AgNSm3 in Pm-3m, no. 221, (111) surface
functional: ML-r2SCAN
work function φ: 3.40 eV

Li7AlNb2O10 in P-1, (001) surface
functional: ML-r2SCAN
ionization energy: 5.99 eV

STe2Y6 in P21/c, no. 14, (10-1) surface
functional: ML-r2SCAN
γ_surf: 0.86 J/m2

PtF4 (010) (Fdd2)/SrV2O6 (100) (Pnma)
functional: ML-r²SCAN+rVV10 with HSE06 band edges
Ev(film) - Ev(substrate): 0.74 eV

Ca4HfS18Zr6 in R3, no. 146
functional: ML-HSE06
ion-clamped dielectric constant: 6.25

interface between amorphous Sr0.8Y0.2O1.1 and Si3Ge
functional: ML-r²SCAN with hybrid band edges
remark: a learned potential made the glass; this method failed a lab check
conduction band offset (CBO, the insulator minus the semiconductor): 1.20 eV

amorphous Ni71Hf29 oxide
functional: ML-r²SCAN with HSE06's shift
remark: a learned potential made the glass; this method failed a lab check
estimated Eg (Tauc): 4.39 eV

Ba3HfMgO6 in R-3c, no. 167, temp. 300 K
functional: ML-r2SCAN
lattice thermal conductivity κ_pure of isotopically pure material: 3.7 W m⁻¹ K⁻¹